Calculated results with some random noise added

| Crystal | Symmetry | Case | Theory | Remark | Result |
|---|---|---|---|---|---|
| TiO2 | I41/amd | Hf migration by the vacancy mechanism, anatase, on Ti's site, paired with a vacancy of Ti, charge -4 | approximate HSE06 | The r2SCAN search in 216 sites also met a path whose top is at only about 2.3 eV | migration barrier (within the (1 0 -1) plane) 2.74 eV |
| bulk 2H-WS2 | - | Al_int carrying total charge +1 | approximate HSE06 | r2SCAN's barrier changed by -0.12 eV from the smaller supercell to the larger, so it may not be converged in the cell's size | energy barrier for diffusion (excluding formation) (within the (0 0 1) plane) 1 eV |
| wurtzite ZnO | - | single S atom replacing O in the first coordination shell of N at a site normally held by O | approximate HSE06 | N_O–S_O(+4) may not be converged; N_O–S_O can rearrange into a lower defect; the host may rearrange around N_O(+3) | fixed-charge binding energy for N_O(+3) + S_O(0) + h⁺ → N_O–S_O(+4) 1 eV |
| HfO2 | P21/c | As_i(+3), monoclinic | approximate r2SCAN | - | migration energy (along [1 0 1]) 3.54 eV |
| GaN | P63mc | +3 state of interstitially diffusing As, wurtzite | approximate r2SCAN | - | migration enthalpy (within the (0 0 1) plane) 1.11 eV |
| 4H-SiC | - | substitutional Al on the Si sublattice next to N substituting for C | approximate HSE06 | - | binding energy for all-neutral constituents 4.81 eV |
| In0.5Ga0.5As, with In and Ga in alternate (001) planes (the real alloy is mostly random) | - | Si on In's site next to a vacancy of As | approximate HSE06 | - | binding energy at E_F = mid-gap -0.66 eV |
| α-Al2O3 | R-3c | Y substituting for Al with a vacancy on the Al sublattice as its nearest neighbour | approximate HSE06 | Y_Al–v_Al can rearrange into a lower defect | -1/-3 charge-state transition energy above the VBM 1.67 eV |
| w-AlN | - | Ca_Al substitution next to sulfur in place of one nitrogen atom | approximate HSE06 | - | transition level below conduction band (+2/+1) 5.2 eV |
| monoclinic ZrO2 | - | Sc on Zr's site next to interstitial F | approximate HSE06 | Sc_Zr–F_i(0) can rearrange into a lower defect; the host may rearrange around Sc_Zr–F_i(0); Sc_Zr–F_i can rearrange into a lower defect | 0/-2 level below the conduction band minimum 4 eV |
| bixbyite In2O3 | - | H_i interstitial beside a vacancy on the In site | approximate HSE06 | the host may rearrange around v_In–H_i(+2); the host may rearrange around v_In(+1) | binding energy of the pair in charge state +2 0.92 eV |
| rock-salt MgO | - | nearest-neighbour configuration of Ti on the Mg sublattice and the V_O defect | approximate HSE06 | - | complex binding energy for total charge 0 0.69 eV |
| bixbyite Y2O3 | - | Ge on Y's site next to interstitial O | approximate HSE06 | - | stabilization energy of the pair in Ge_Y(-1) + O_i(-2) → Ge_Y–O_i(-3) -0.42 eV |
| zinc-blende BAs | - | As_B-Be_B pair | approximate HSE06 | - | thermodynamic charge transition level (+1/0) from the valence band 0.91 eV |
| InP | F-43m | Fe migration by the interstitial mechanism, zinc-blende, charge +2, unpaired electrons: 4 | approximate r2SCAN | - | diffusion barrier (in all three dimensions) 0.84 eV |
| diamond-cubic Ge | Fd-3m | Sb substituting for Ge paired with an extra, interstitial O atom | approximate HSE06 | - | neutral-state association energy -0.12 eV |
| zinc-blende GaAs | - | complex of Be substituting for Ga and a Mg atom occupying a Ga site | approximate HSE06 | - | binding energy (positive if they attract) (between neutral defects) -0.11 eV |
| Si3N4 | P63/m | interstitial Mg atoms in the +2 charge state, β-phase | approximate r2SCAN | - | migration barrier (along [0 0 1]) 0.18 eV |
| Si2N2O | Cmc21 | +2 state of Ta atom at an interstitial site, orthorhombic, unpaired electrons: 3 | approximate r2SCAN | - | hopping barrier for long-range diffusion (along [0 0 1]) 0.93 eV |
| HfSiO4 | I41/amd | empty Hf lattice site adjacent to substitutional Ti on the Hf site | approximate HSE06 | the host may rearrange around Ti_Hf–v_Hf(+2); the host may rearrange around Ti_Hf–v_Hf(+1) | location of ε(+2/+1) above the valence band edge 0.25 eV |
| α-quartz SiO2 | - | Ge_Si-V_O pair | approximate HSE06 | - | reaction energy gain for Ge_Si(0) + v_O(0) → Ge_Si–v_O(0) 1.43 eV |
| zinc-blende ZnS | F-43m | complex of a vacancy on the Zn sublattice and one Ag atom in place of a host Zn atom at nearest-neighbour separation | approximate HSE06 | the host may rearrange around Ag_Zn–v_Zn(0); Ag_Zn–v_Zn can rearrange into a lower defect | thermodynamic 0/-1 level above the valence band 0.1 eV |
| GeO2 | P3121 | migration of interstitial Hf, α-quartz, charge +2 | approximate r2SCAN | The program warned of excitonic_instability at the lowest form or on the highest hop, so an electronic state may not be the lowest; At the highest saddle the closed shell isn't the lowest electronic state | migration energy (along [0 0 1]) 2.27 eV |
| LiTaO3 | R3c | Si migration by the interstitial mechanism, rhombohedral, charge +4 | approximate HSE06 | - | migration barrier (in all three dimensions) 2.81 eV |
| Si | - | diffusing W interstitials in the 0 charge state, diamond-cubic | approximate r2SCAN | At the highest saddle the closed shell isn't the lowest electronic state; If the spin changes on the way, to 2 unpaired electrons, the barrier in r2SCAN could be as low as 2.33 eV; If the spin changes on the way, to 2 unpaired electrons, the barrier in HSE06 could be as low as 2.27 eV; If the spin changes on the way, to 4 unpaired electrons, the barrier in r2SCAN in the smaller cell could be as low as 2.49 eV | hopping barrier for long-range diffusion (in all three dimensions) 3.04 eV |
| C-type Sc2O3 | - | Mg_Sc-V_Sc complex | approximate HSE06 | the host may rearrange around v_Sc(+1) | energy released by the reaction Mg_Sc(-1) + v_Sc(+1) → Mg_Sc–v_Sc(0) 0.11 eV |
| LaAlO3 | R-3c | 0 state of mobile interstitial He, rhombohedral | approximate r2SCAN | - | energy barrier for diffusion (excluding formation) (in all three dimensions) 0.5 eV |
| Pt | - | substitutional In on the Pt sublattice diffusing with a Pt vacancy, fcc | approximate r2SCAN | - | migration barrier (in all three dimensions) 0.58 eV |
| h-BN | P63/mmc | C atom occupying a B site next to a B vacancy | approximate HSE06 | v_B can rearrange into a lower defect | energy gain upon C_B(0) + v_B(-1) → C_B–v_B(-1) 2.52 eV |
| Hf0.5Zr0.5O2 in hafnia's polar orthorhombic form, with Hf and Zr in alternate (001) planes | - | diffusing Co interstitials carrying total charge 0, unpaired electrons: 1 | approximate HSE06 | - | rate-limiting migration barrier (along [1 0 0]) 1.69 eV |